Estimates from a network trained on simulations for known or invented materials (not first-principles results):

1. Zn2Ce3S8 (P2): ML-r²SCAN+rVV10 ΔE_f -1.66 eV per atom
2. SrSn₀.₅Ti₀.₅O₃/Sr₀.₅Pb₀.₅ZrO₃ heterojunction, strained to La₀.₅Y₀.₅Ga₀.₂₅Sc₀.₇₅O₃ (001): an ML model of a dielectric-dependent hybrid+SOC (remark: this method failed a lab check) valence band step from the second layer to the first layer -1.27 eV
3. Sr₃MgPtO₆ (R-3c, #167), oxygen vacancy: ML-HSE06 (remark: further charges may be stable) transition level ε(0/+1) measured from the VBM 1.29 eV
4. Cs₃AgPb₂Br₉ (P-3m1, #164): ML-r²SCAN+rVV10 estimated bandgap energy 0.00 eV
5. K₄Rb₃Te₉Rh₆Au (P-1, #2): ML-HSE06 estimated bandgap energy 0.99 eV
6. a-Se₄₈Ge₃₄Si₁₈: ML-r²SCAN+D3 (remark: a learned potential made the glass) formation energy -0.14 eV per atom
7. a-SiO₂/a-HfO₂ (oxide layer: 50% Eu + 50% La): ML-r²SCAN (remark: a learned potential made the glass; this method failed a lab check; the HfO2 is largely crystalline) threshold-voltage change (ΔV_TH) -0.547 V
8. FrRbSn₂BrCl₈ (P1, #1): ML-HSE06 estimated bandgap energy 1.73 eV
9. brownmillerite (tetracalcium aluminoferrite): ML-r²SCAN+U effective mass of electrons 15.6 m0
10. amorphous Al84B13Ti3 oxide: ML-r²SCAN+rVV10 (remark: a learned potential made the glass) density 3.07 g/cm3
11. holmium oxychloride (P4/nmm, #129): ML-r²SCAN static relative permittivity 14.7
12. Na₂MgSiS₄ (I-4, #82): ML-r²SCAN (remark: without LO-TO splitting) highest optical phonon frequency at Γ 504 cm-1
13. a-SiO₂-ZrO₂-MgO (molar ratio 52:31:17): an ML model of a learned potential density 3.31 g/cm3
14. Zn(0001)/CaF₂(111) (fluorite structure) interface: ML-r²SCAN+rVV10 (remark: this method failed a lab check) separation work 0.33 J/m^2
15. C₂₄H₂₄B₂O₆ (P-1, #2), (101)-oriented surface: ML-r²SCAN+rVV10 ionisation energy 5.53 eV
16. 1L-SnSe on a Ni(100) electrode: ML-r²SCAN+rVV10 with HSE06 band edges (remark: this method failed a lab check) electron barrier height 0.52 eV
17. a-ZnO-GeO₂-HfO₂ (molar ratio 66:29:5): ML-r²SCAN+rVV10 (remark: a learned potential made the glass) formation energy -1.79 eV per atom
18. BeAl₂Se₄ (P-42m, #111), beryllium on the selenium site: ML-HSE06 (remark: further charges may be stable) transition level ε(-1/0) measured from the VBM 2.48 eV
19. crystalline MoTa on a-HfSiO₄: ML-r²SCAN (remark: a learned potential made the glass; this method failed a lab check) effective work function 4.23 eV
20. Te₂O₅(001) [P2₁]/ZrO₂(100) [Pca2₁]: ML-r²SCAN+rVV10 with HSE06 band edges valence band step from the substrate to the film 0.09 eV
21. K₄Ac₁₂Si₃SnTe₃S₉ (R3m, #160): ML-HSE06 estimated bandgap energy 0.25 eV
22. Na deposited on O-terminated diamond(111): ML-r²SCAN specific interface energy γ_i -2.99 J/m^2
23. MgZn5As4 (I41/a): ML-r²SCAN+rVV10 ΔE_f -0.28 eV per atom
24. Ir₃Hf on a-HfSiO₄: ML-r²SCAN (remark: a learned potential made the glass) work of separation W_sep without relaxation 1.77 J/m^2